A fitted model's guesses for possibly hypothetical materials (not simulated directly).

[ML-r2SCAN] Nb₄Fe₃Pt₁₄Rh₂ (space group Fmmm): formation energy from the elements = -0.54 eV/atom
[ML-r2SCAN] Co₄Ni₄IrCu₃ (space group P3̄m1): plasma energy = 5.42 eV
[ML-r2SCAN+rVV10] InSbSe3 (space group Pnma), at 300 K: lattice thermal conductivity κ_pure of isotopically pure material = 1.06 W/(m K)
[ML-r2SCAN] amorphous Zn-Al-O (cation ratio Zn:Al = 93:7) (remark: a learned potential made the glass): static dielectric constant ε0 = 11.7
[ML-r2SCAN] Bi₄SnS₃ (space group I4/mmm): bulk elastic modulus = 56 GPa
[ML-r2SCAN+U] ZnEu₂NpO₆ (space group C2/m): predicted band-gap energy = 0.00 eV
[ML-r2SCAN] Ba₄LaSbO₈ (space group Cmmm): conduction-band effective mass = 0.59 m0
[ML-HSE06] KNaTaAgHg₂O₆ (space group P1̄): predicted band-gap energy = 2.90 eV